Estimates, from a fitted model

Columns: ML-estimated formation enthalpy [eV/atom]; ML-estimated average volume per atom [Å³]; ML-estimated Debye θ [K]; ML-estimated melting point [K]; ML-estimated thermal conductivity [W/mK]
SiSe3 = -0.40, 27, 162, 660, 1.98
KCrF4 = -3.09, 14.4, 403, 1300, 2.34
Y3BrO4 = -3.72, 16.8, 384, 2400, 4.78
RbAs2 = -0.43, 33, 159, 940, 0.89
Zr2Fe2O7 (Fd-3m) = -2.81, 11.2, 573, 2000, 5.2
NaHCl2 = -1.42, 21, 244, 440, 2.07
DyGa2Pd (Cmcm) = -0.84, 18.3, 297, 1500, 19.0
Rb3Na(TeO4)2 = -1.67, 17.1, 273, 1200, 1.53
SrAlSiO4F = -3.55, 11.5, 596, 1800, 3.53
K3LaO3 = -2.27, 21, 296, 1300, 1.75
BaIn4Ge4Te11 = -0.43, 32, 170, 870, 0.480
CeC (cerium monocarbide) = -0.47, 18.9, 286, 2100, 10.6
P2S3 (P21/c) = -0.25, 23, 229, 580, 2.90
Nd3WI9O29 = -1.16, 15.4, 242, 950, 1.12
Fe3N2 = -0.16, 9.6, 520, 1500, 13.0
DyInO3 (dysprosium indate) (Pnma) = -2.90, 13.3, 416, 2300, 5.2
Sr0.85Pb0.15O (Fm-3m) = -2.74, 17.2, 365, 2100, 1.80
OsSi2 (osmium disilicide) = -0.39, 14.0, 492, 1900, 19.9
LaRu (Pm-3m) = -0.22, 23, 182, 1500, 32.6
Ca2InC = -0.35, 23, 319, 1300, 6.0
Li2Sn3S7 = -0.79, 21, 281, 1000, 1.57
Li2In3I2Br9 = -1.12, 33, 131, 590, 0.56
SrFe4O7 = -1.98, 12.6, 465, 1700, 4.98
BrH4Al(SO4)2 = -1.57, 12.1, 359, 610, 1.87